Estimates for ideal, clean interfaces

I4/mcm Ta$_5$Ge$_3$ (110) covered by R-3m Bi (01-12); surrogate r²SCAN+rVV10; work of separation per unit area: 2.1 J/m²
P6/mmm YSi2(11-20) on P-3m1 Ti2O(01-11); surrogate r²SCAN+rVV10; work of separation per unit area: 2.1 J/m²